Surrogate-model predictions

Formula  Method  Remark  Work of separation per unit area [J/m2]
Ru(0001) grown on SbI3(0001)  surrogate r²SCAN+rVV10  this method failed a lab check: work of separation  1.31